Estimates for ideal, clean interfaces

Compound, Functional, Remark, Ideal work of separation [J m⁻²]
Fm-3m Ir(110) on P4132 Mo3Al2C(110), surrogate r²SCAN+rVV10, -, 5.79
NdMg₂(100)/PdCu₃(110), surrogate r²SCAN+rVV10, -, 2.99
Hf₃Ge(100)/RbLaO₂(101̄4), surrogate r²SCAN+rVV10, this method failed a lab check: work of separation, 1.59
Ce(111)/NaF(001) stack, surrogate r²SCAN+rVV10, this method failed a lab check: a work of adhesion's change between two substrates, 0.48
V(100)/SiSe₂(010), surrogate r²SCAN+rVV10, this method failed a lab check: work of separation, 2.71
ScSe(100)/K₂Pt(110), surrogate r²SCAN+rVV10, this method failed a lab check: work of separation, 0.76
Pd(001)/MoSi₂(101) stack, surrogate r²SCAN+rVV10, "this method has passed no lab check, and failed one on pairs that react", 4.43
P3121 Se(10-10) on Fm-3m K2S(111), surrogate r²SCAN+rVV10, -, 0.34